Estimated by a model fitted to DFT

2H-WS2, nearest-neighbour configuration of Ga on the W sublattice and Zr substituting for W
functional: ML-estimated HSE06
E_B (neutral): 0.36 eV

diamond-cubic Ge (Fd-3m), Al_Ge-Cu_i complex
functional: surrogate HSE06
binding energy of the pair in charge state 0: 0.42 eV

wurtzite AlN, Cd replacing an Al atom next to a Mo_Al substitution
functional: surrogate HSE06
binding energy (Fermi level at the valence band's top): 0.44 eV

4H-SiC (P63mc), nearest-neighbour pair of the In_Si substitutional defect and the Te-on-Si substitution
functional: ML-predicted HSE06
remark: shallow levels aren't counted
thermodynamic charge transition level (+1/0) from the valence band: 2.64 eV

C (Fd-3m), N on C's site next to interstitial vanadium (V, which isn't a vacancy)
functional: ML-HSE06
remark: shallow levels aren't counted
donor ionization energy (+/0): 2.34 eV

wurtzite BeO, complex of the Be-on-O substitution and Ge occupying one Be site at nearest-neighbour separation
functional: ML-estimated HSE06
remark: shallow levels aren't counted
location of ε(0/-2) above the valence band edge: 6.3 eV

hafnon, HfSiO4, single Sn atom replacing Si with a single Be atom replacing Hf as its nearest neighbour
functional: ML-HSE06
remark: shallow levels aren't counted
CBM-referenced depth of ε(-1/-2): 5.7 eV

monoclinic Ga2O3, complex of Ag substituting for Ga and Mg substituting for Ga
functional: ML-HSE06
remark: shallow levels aren't counted
-2/-3 level below the conduction band minimum: 1.7 eV

monoclinic HfO2, oxygen atom occupying a hafnium site next to a Li_i interstitial
functional: ML-HSE06
binding energy (positive if they attract) (O_Hf(+1) + Li_i(+1) → O_Hf–Li_i(+2)): 0.84 eV

bixbyite In2O3 (Ia-3), P on O's site next to interstitial F
functional: ML-HSE06
binding energy (positive if they attract) (P_O(+3) + F_i(-1) → P_O–F_i(+2)): 1.39 eV

wurtzite GaN, nearest-neighbor pair of an O atom at an interstitial site and a vacancy on the Ga site
functional: ML-predicted HSE06
remark: shallow levels aren't counted
location of ε(-1/-2) above the valence band edge: 2.36 eV

cubic CeO2, interstitial Be atom paired with Co at an interstitial site at nearest-neighbour distance
functional: ML-predicted HSE06
binding energy (positive if they attract) (Be_i(+2) + Co_i(+3) → Be_i–Co_i(+5)): -0.4 eV

ZnTe (F-43m), Zr interstitial in the +4 charge state, zinc-blende
functional: ML-estimated r2SCAN
activation energy for migration: 1.69 eV

zinc-blende GaAs, Be on Ga's site next to interstitial As
functional: ML-estimated HSE06
pair binding energy for a Fermi level at mid-gap: 0.9 eV

rock-salt MgO, nearest-neighbour pair of interstitial Fe and the C-on-O substitution
functional: surrogate HSE06
association energy for C_O(-2) + Fe_i(+1) → C_O–Fe_i(-1): 2.12 eV

Hf0.5Zr0.5O2 in hafnia's polar orthorhombic form, with Hf and Zr in alternate (001) planes, F on the O site next to a Fe_i interstitial
functional: ML-predicted HSE06
remark: shallow levels aren't counted
transition level above valence band (+1/-1): 5.02 eV